Estimated by a model fitted to DFT

{"formula": "gallium(III) arsenide", "case": "complex formed by a Sr atom occupying a Ga lattice site and an In atom occupying a Ga lattice site", "xc": "estimated hybrid DFT (HSE06)", "remark": "shallow levels aren't counted", "E_CBM - E(+1/0) [eV]": 1.32}
{"formula": "alpha-Al2O3", "sg": "R-3c", "case": "Na on Al's site next to Si on Al's site", "xc": "estimated hybrid DFT (HSE06)", "remark": "shallow levels aren't counted", "E_CBM - E(−1/−3) [eV]": 0.4}